Approximate values: calculated results with some random noise added.

Here the E(d = 4.24 Å) − E(nearest pair) for q = -1 (lowest found) for the N<sub>O</sub>–Ti<sub>Hf</sub> pair in HfSiO<sub>4</sub> (No. 141) is given by approximate r2SCAN as about 0.65 eV.
The band offset CBM(In<sub>0.5</sub>Al<sub>0.5</sub>As) − CBM(In<sub>0.5</sub>Ga<sub>0.5</sub>As) for the junction between the In<sub>0.5</sub>Al<sub>0.5</sub>As layer and the underlying (001)-oriented In<sub>0.5</sub>Ga<sub>0.5</sub>As, according to approximate HSE06, is 0.7 eV.
The approximate r²SCAN+rVV10 with HSE06 band edges value of the p-type Schottky barrier for a CrB(010) (Cmcm)/Al<sub>2</sub>O<sub>3</sub>(100) (C2/m) stack (remark: this method failed a lab check: a barrier's change between two metals on one substrate) is 5.07 eV.
For the charge-state transition level (0/-) under the CBM of Ag on Zn's site next to Li on Zn's site in wurtzite ZnO (P63mc), approximate HSE06 yields 1.4 eV.
If approximate r²SCAN with HSE06 band edges is used for YIr on H-terminated diamond(111) (remark: this method failed its lab check), the resulting n-type Schottky barrier is about 3.27 eV.
Question: For the La<sub>Sr</sub>–La<sub>Sr</sub> pair in antiferrodistortive SrTiO<sub>3</sub> (remark: sensitive to the host's soft mode; the perfect host can distort, which the reference lacks), what is the pair binding energy (> 0 is attractive) for neutral defects in approximate HSE06? Answer: 0.14 eV.
As for a Σ27(552) grain boundary in Mo with C in hole 1, the segregation energy normalised per defect with approximate r2SCAN comes out at -2.23 eV.
Here the charge-state transition level (0/-) under the CBM for La on Hf's site next to Nb on Hf's site in monoclinic HfO2 (P21/c) is given by approximate HSE06 as about 1.83 eV.
For the pair binding energy (> 0 is attractive) for (Fe<sub>Ga</sub>-In<sub>Ga</sub>)<sup>-</sup> from Fe<sub>Ga</sub><sup>-</sup> + In<sub>Ga</sub><sup>0</sup> for the Fe<sub>Ga</sub>–In<sub>Ga</sub> pair in beta-Ga<sub>2</sub>O<sub>3</sub>, the approximate HSE06 value is about 0.29 eV.
The table lists the approximate r2SCAN E(solute at interface) − E(solute in bulk In<sub>0.5</sub>Al<sub>0.5</sub>P) for substitutional Sc on the Al, Ga or In site at the In<sub>0.5</sub>Al<sub>0.5</sub>P/In<sub>0.5</sub>Ga<sub>0.5</sub>P(001) heterointerface (1.55×10¹⁴/cm²) as -0.04 eV.
The impurity energy on the Si sublattice in the first atomic plane of Si<sub>0.75</sub>Ge<sub>0.25</sub>, referenced to the principal interfacial site that approximate r2SCAN assigns to substitutional Be on Ge or Si sites at the Si/Si<sub>0.75</sub>Ge<sub>0.25</sub>(001) heterointerface (1.66×10¹⁴/cm²) (remark: the alloy is an ordered stand-in) is about 0.0 eV.
For the band offset VBM(MoS<sub>2</sub>) − VBM(GeI<sub>2</sub>) of GeI2 on MoS2 (remark: this method failed a lab check: barrier for holes), approximate r²SCAN+rVV10 with HSE06 band edges yields 0.15 eV.
The E(d = 4.92 Å) − E(nearest pair) for q = -2 (lowest found) obtained with approximate r2SCAN for the N<sub>O</sub>–Sc<sub>Hf</sub> pair in monoclinic HfO<sub>2</sub> is about -0.26 eV.
Result for P6/mmm NdGa2(0001) on Fd-3m LiZn(111), approximate r²SCAN+rVV10 level, work per unit area to separate the interface into two free surfaces: 2.34 J m⁻².
